Task: estimate the ML-r²SCAN result for ScMg on a ZrO$_2$ substrate (remark: a learned potential made the glass; this method failed a lab check).
Answer: effective work function 3.56 eV

Task: estimate the ML-r²SCAN result for the Li_Pd + Pd_Li antisite pair in Li$_2$O$_2$Pd (space group Immm, #71) (charge: 0).
Answer: energy to exchange two nearby atoms 1.27 eV

Task: estimate the ML-r²SCAN result for V$_\text{C}^{×}$ in C$_4$Nb$_5$Si$_4$W$_5$ (space group C2, #5) (C-rich).
Answer: defect formation energy 0.43 eV

Task: estimate the ML-r²SCAN result for Zr2Ti2ZnRh5 (space group Cmcm).
Answer: energy of formation -0.81 eV/atom

Q: What does ML-r²SCAN give for BaNiAl6 (space group P4/mmm)?
A: The phonon-limited resistivity at 300 K is 14.6 μΩ cm.

Task: estimate the ML-HSE06 result for amorphous tantalum lanthanum silicon oxide (Ta$_{0.48}$La$_{0.45}$Si$_{0.07}$O$_{2.015}$) (remark: a learned potential made the glass).
Answer: estimated gap with tail states 5.06 eV

Q: What does ML-HSE06 give for Ac$_2$MnO$_6$Sn (space group C2/m, #12)?
A: The estimated band gap is 2.96 eV.

Task: estimate the ML-r²SCAN result for amorphous titanium hafnium zirconium niobium oxide (Ti$_{0.47}$Hf$_{0.34}$Zr$_{0.1}$Nb$_{0.09}$O$_{2.045}$) (remark: a learned potential made the glass).
Answer: static dielectric constant 24.3

Task: estimate the ML-r2SCAN+rVV10 result for amorphous Te55La32Zr13 oxide (remark: a learned potential made the glass).
Answer: density 5.60 g/cm³

Q: What does ML-r2SCAN+U, with HSE06's ε∞ give for BeNi$_2$O$_6$Te (space group R3, #146)?
A: The static permittivity is 9.5.

Task: estimate the ML-r2SCAN+rVV10 result for the Rh(001)/anti-anatase-type Mo$_2$N(101) interface (remark: this method failed a lab check).
Answer: work of separation 4.39 J/m²

Task: estimate the ML-r²SCAN result for Mg$_{15}$Y$_2$Zn$_2$ (space group R$\bar{3}$m, #166).
Answer: bulk modulus 45.5 GPa

Task: estimate the ML-PBEsol result for InHfOs2 (space group Fm-3m).
Answer: bulk modulus 230 GPa

Task: estimate the ML-r2SCAN+rVV10 result for As$_3$B$_5$Te$_3$ (space group Cm, #8) (temperature: 300).
Answer: mean lattice thermal conductivity with one isotope of each element at 300 K by the Boltzmann equation in r2SCAN 58 W/(m K)

Q: What does ML-r²SCAN give for V$_\text{S}^{×}$ in Cu$_5$S$_7$Sn$_2$ (space group C2, #5) (S-rich)?
A: The defect formation energy is 1.44 eV.

Q: What does ML-r²SCAN give for Na3BiS3 (space group P213)?
A: The bulk modulus is 24.7 GPa.

Task: estimate the ML-r2SCAN+rVV10 with HSE06 band edges result for V$_\text{Mg}$ in Al$_2$Ga$_8$Mg$_3$P$_{16}$Sn$_3$ (space group Pmn2$_1$, #31) (defect formation energy minimized over growth conditions) (remark: further charges may be stable).
Answer: formation energy with Fermi level in mid gap 1.86 eV

Task: estimate the ML-r2SCAN+rVV10 result for AsNa$_2$Tl (space group P2$_1$/m, #11).
Answer: hole mass 0.45 m_e

Task: estimate the ML-r2SCAN with HSE06 band edges result for a MoP contact on InAlAs$_2$(110) (remark: this method failed a lab check).
Answer: electron barrier 0.49 eV

Q: What does ML-HSE06 give for V$_\text{S}$ in Ag$_2$GaInS$_4$ (space group I$\bar{4}$, #82) (remark: further charges may be stable)?
A: The transition level above valence band (0/-1) is 1.79 eV.

Task: estimate the ML-r²SCAN result for RuSn on a ZrO$_2$ substrate (remark: a learned potential made the glass).
Answer: unrelaxed work of separation 0.34 J/m²

Q: What does ML-r²SCAN give for Ba$_4$O$_6$S (space group R$\bar{3}$c, #167)?
A: The hole mass is 2.78 m_e.

Q: What does ML-r²SCAN give for the (101) O$_7$Sc$_2$Si$_2$ surface (space group P4$_1$2$_1$2, #92)?
A: The ionization energy is 7.30 eV.

Q: What does ML-r2SCAN+rVV10 with HSE06 band edges give for monolayer PdS2 on Nb(110) (remark: this method failed a lab check)?
A: The electron barrier is 1.27 eV.